Machine-learning estimates, not calculations

Si substituting for Hf with one Te atom in place of a host O atom as its nearest neighbour in monoclinic HfO2 was studied in estimated HSE06, where its binding energy for all-neutral constituents equals 2.26 eV.
Within ML-estimated HSE06, In on Ga's site next to a vacancy of N in wurtzite GaN is found to have a binding energy (positive if they attract) (In_Ga(0) + v_N(0) → In_Ga–v_N(0)) of 0.75 eV.